ML-DFT (r2SCAN) gives intermetallic Al<sub>9</sub>ZnGa<sub>3</sub>Ni<sub>4</sub> (C2/m) an ε<sub>2</sub> at 1.5 eV excluding the intraband (Drude) term of 27.9.
ML-DFT (r2SCAN) predicts that intermetallic CoRu<sub>5</sub>Pd<sub>6</sub> (Pmm2) has a C13 of 155 GPa.
ML-DFT (r2SCAN) gives intermetallic MnPd<sub>3</sub>Ga (C2/c) an estimated band gap with SOC of 0.00 eV.
ML-DFT (r2SCAN) gives ordered Zr<sub>0.5</sub>Ti<sub>0.5</sub>MnAlCrC (Cmcm) a logarithmic derivative of the magnetic moment with respect to volume of 1.60.
ML-hybrid DFT (HSE06) predicts that Pb<sub>6</sub>Sb<sub>10</sub>O<sub>21</sub> (P-1) has an estimated spin-orbit-corrected direct band-gap energy of 3.06 eV.
ML-r2SCAN+rVV10 gives a-InSnZnO<sub>x</sub> (In:Sn:Zn = 61:30:9) (remark: a learned potential made the glass) an average cation coordination number of 5.61.
ML-DFT (r2SCAN) predicts that intermetallic BaIn (Pmma) has a spectral reflectance R(λ) at 633 nm of 54.0 %.
ML-DFT (r2SCAN) gives the silver gadolinium calcium fluoride AgGdCa<sub>2</sub>F<sub>8</sub> (I422) a maximum on-site magnetic moment of 7.0 μB.
ML-r2SCAN+rVV10 predicts that a neutral Zn monovacancy in ordered Cd<sub>0.75</sub>Zn<sub>0.25</sub>Se (I-42m) (at the Zn-rich extreme) has a change in net magnetic moment of 0.00 μB.
ML-DFT (r2SCAN) predicts that intermetallic MgRuZn (Imma) has an ε<sub>2</sub> at 2 eV excluding the intraband (Drude) term of 20.0.
ML-r2SCAN+U+rVV10 gives cobalt hexafluorozirconate (CoZrF<sub>6</sub>) (R-3m) a B/G of 2.01.
ML-r2SCAN+rVV10 predicts that CsTbSnTe3 (Cmcm) (remark: 4f levels left out) has a band gap pressure coefficient of -83 meV/GPa.